According to ML-r²SCAN, PaPd2AuRu2 (P-3m1, #164) has a total density of states (TDOS) at E_F of 0.56 per eV per atom.
At the ML-r²SCAN level, BaZnGa2Sn (Imm2) shows an absorptive part of the interband relative permittivity at 0.75 eV of 38.
At the ML-r²SCAN level, La2Nb2O6(O2) (P-1, #2) shows an electron density-of-states effective mass of 4 m_e.
According to ML-r²SCAN, Ba3SrMg4I16 (Cm, #8) has a minimum lattice thermal conductivity of 0.20 W/m·K.
At the ML-r²SCAN level, Cs3Rb3Ta2O8 (P-1) (at 300 K) shows an anharmonic phonon linewidth as a percentage of phonon frequency (weighted by heat capacity) of 6.9.
According to ML-r²SCAN, Al4Sn3Ag (P4/mmm, #123) has a v_F,rms of 12 ×10⁵ m/s.
According to ML-r²SCAN, Pd2Pt3Zn (Fddd, #70) has a predicted band gap with SOC of 0.0 eV.
At the ML-r2SCAN shifted to the HSE06 gap level, BaPm4CuClO8 (P2/c, #13) shows a photon energy at which the direct absorption coefficient reaches 10 μm⁻¹ of 3.3 eV.
At the ML-r2SCAN with HSE06 band edges level, a F vacancy in magnesium hexafluorostannate (Fm-3m, #225) (remark: further charges may be stable) shows an E_c − ε(0/-1) of 1.7 eV.
According to ML-r²SCAN, La2IrCu (P4/mmm, #123) has an absorptive part of the interband relative permittivity at 2 eV of 17.
At the ML-r²SCAN level, CuZnN (F-43m, #216) shows a tensile modulus of 104 GPa.
According to ML-r²SCAN, ScFeRu6 (Fm-3m) has a small-sphere absorption in water over the 400–700 nm range of 8.4 μm²/μm³.